Estimates, from a fitted model

For each compound: ML-estimated formation enthalpy [eV/atom]; ML-estimated shear modulus [GPa]; ML-estimated average atomic volume [Å³]; ML-estimated modulus of elasticity [GPa]
Cs2Li5Al3O8 -2.65 40.2 12.53 102
Bi7Cl10 -0.80 9.0 30.0 23.5
Sb2CuCl12 -0.79 5.2 27.9 13.9
Cd5Sn3F22 -2.54 22.8 13.72 58
Tb2Hg3Se2Cl8 -1.52 10.8 27.4 28.0
LiH2BrSe -0.76 7.0 18.73 17.9
Ca2Sr0.04Zn0.96N2 -0.79 46.2 16.50 116
ReGe -0.08 94 14.80 243
NdSn4Ir -0.59 43.3 23.4 112
SbPS -0.19 15.4 24.4 36.8
SrPtO2 -1.89 52 14.61 135
TiTa2 -0.02 40.6 18.02 107
ScBr3 -1.99 10.0 30.5 25.9
HfAsI3F10 -2.22 7.8 20.8 19.4
CsBAs2O7 -1.87 29.0 15.17 73
NbAl1.4Cu0.6 -0.43 98 15.31 246
FeH2 (Fm-3m, cubic) 0.00 75 6.09 189
Li3InN2 -0.49 73 10.13 173
SbTe (P-3m1, trigonal) -0.12 18.3 31.8 47.8
Y4SiO8 -3.81 69 13.27 181
NaAs -0.40 13.5 24.3 33.7
PBr2 -0.44 6.5 31.4 16.5
Eu2Ru2S7 -1.22 41.5 19.17 104
Y3Ge8 (P-31m) -0.57 49.3 20.2 125